According to ML-r²SCAN, Ti3Co6Pt2Rh6 in Fm-3m, #225 has a stiffness coefficient c44 of 119.4 GPa.